- HfTeS4 bilayer: ML-r²SCAN+rVV10 (remark: this method failed a lab check) interfacial work of separation 0.256 J m-2
- NbI2Br2 bilayer: ML-r²SCAN+rVV10 (remark: this method failed a lab check) interfacial work of separation 0.211 J m-2
- Ta2AgF12 bilayer: ML-r²SCAN+rVV10 (remark: this method failed a lab check) interfacial work of separation 0.259 J m-2
- HfNbS4 bilayer: ML-r²SCAN+rVV10 (remark: this method failed a lab check) interfacial work of separation 0.325 J m-2
- HfTe2 bilayer: ML-r²SCAN+rVV10 (remark: this method failed a lab check) interfacial work of separation 0.310 J m-2
- TaPSe4 bilayer: ML-r²SCAN+rVV10 (remark: this method failed a lab check) interfacial work of separation 0.294 J m-2
- TiSiSe bilayer: ML-r²SCAN+rVV10 (remark: this method failed a lab check) interfacial work of separation 0.464 J m-2
- bilayer BaSnH4: ML-r²SCAN+rVV10 (remark: this method failed a lab check) interfacial work of separation 0.341 J m-2
- ZrTeSe4 bilayer: ML-r²SCAN+rVV10 (remark: this method failed a lab check) interfacial work of separation 0.274 J m-2
- Ca2CuO2Br2 bilayer: ML-r²SCAN+rVV10 (remark: this method failed a lab check) interfacial work of separation 0.274 J m-2
- SbBiO3 bilayer: ML-r²SCAN+rVV10 (remark: this method failed a lab check) interfacial work of separation 0.403 J m-2
- VSe2Br2 bilayer: ML-r²SCAN+rVV10 (remark: this method failed a lab check) interfacial work of separation 0.229 J m-2